Wherever a method is named below, the value is a machine-learned estimate of what it would give, not a calculation or measurement. Some random noise has been added.

As for the In(101)/Co2Si-type Ni2Si(210) interface with C at a coverage of 1.33 ML (remark: not checked against measurements), the film-substrate work of separation (including relaxation, with the impurity remaining on the surface where it is more stable) with ML-r2SCAN comes out at 0.7 J/m2.
The ML-HSE06 value of the binding energy (separated minus paired, all defects neutral) for an interstitial Al atom adjacent to Fe substituting for Sr in tetragonal SrTiO3 is about 3.5 eV.
Result for C on a host lattice site at the interface of Si(001) with an overlayer of LaCu2 (remark: an idealized interface), ML-r2SCAN level, minimum segregation energy (interface minus semiconductor interior, at the most favourable site): -1.28 eV.
The value we adopt for the ML-r2SCAN work of separation of the Cu(111)/rutile-type RuO2(110) interface with Cl at 0.60 monolayer coverage (remark: not checked against measurements) is about 0.4 J/m2.
What does ML-r2SCAN+rVV10 give for the relaxed adhesion energy (work per area to split the interface, minimized over which surface keeps the impurity) of fluorite-type NiSi2(110) covered first with 11.0 atoms of N per square nanometre and then with TiN(001) (remark: this method has passed no lab check, and failed one on pairs that react)? about 0.5 J/m².
ML-HSE06 puts the defect-pair binding energy for a complex of the P-on-O substitution and one Zr atom in an interstitial position at nearest-neighbour separation in SrTiO3 (remark: all defects neutral) at about 3.96 eV.
System: an extra O atom between lattice sites at the interface between Cr and Si(111) (remark: an idealized interface); functional: ML-r2SCAN; dopant segregation energy (best interface site relative to the semiconductor interior, negative if the interface is preferred): about -0.5 eV.
The ML-HSE06 value of the neutral-interstitial binding energy for a single F interstitial attached to a single SnV defect in Ge (Fd-3m) is about 1.7 eV.
The value we adopt for the ML-HSE06 interstitial trapping energy of Fe at an interstitial site attached to a cluster of one Ge substituted next to a vacancy in Si (Fd-3m) (remark: all defects neutral) is 3.7 eV.
In the ML-r2SCAN description of the Nb3In (relaxed from COD 1538629)/Si(111) interface with one P atom in place of a host Si atom (remark: an idealized interface), the energy of segregation (dopant at the optimal interface site minus dopant in the semiconductor) is -1.0 eV.
Estimated segregation energy (minimum dopant energy over interface sites minus its energy within the semiconductor) for one Mn atom in an interstitial position in the interfacial region of Sc3Si5/Si(001) (remark: an idealized interface) (ML-r2SCAN): -2.0 eV.
Property: pairwise binding energy; system: silicon containing B substituting for Si and the Pt_i defect as nearest neighbours (remark: all defects neutral); ML-HSE06 value: 1.1 eV.
We consider the complex formed when one Au atom in an interstitial position joins the vacancy-centred Bi2V cluster in Si, for which the ML-HSE06 interstitial binding energy (relative to the existing neutral cluster and a distant neutral interstitial, positive if bound) is 3.3 eV.
The ML-r2SCAN prediction for the segregation energy (minimum dopant energy over interface sites minus its energy within the semiconductor) of the Mn_i defect at the buried interface of ZrSi2 (C49)-covered Ge(110) (remark: an idealized interface) is -4.3 eV.
For the minimum segregation energy (interface minus semiconductor interior, at the most favourable site) of the Zr interstitial at the buried interface of BaGe-covered Si(001) (remark: an idealized interface), ML-r2SCAN yields about -0.8 eV.
The table lists the ML-HSE06 interstitial detachment energy (cost of moving the added interstitial far from the cluster, all species neutral) for one F atom in an interstitial position added to a vacant site bordered by four Al in substitutional positions in Ge (Fd-3m) as 3.1 eV.
System: Sb at a site normally held by Se and substitutional Fe on the Mo site on neighbouring sites in monolayer MoSe2; functional: ML-HSE06; neutral-pair binding energy (positive when the pair is more stable than its separate neutral parts): 1.1 eV.
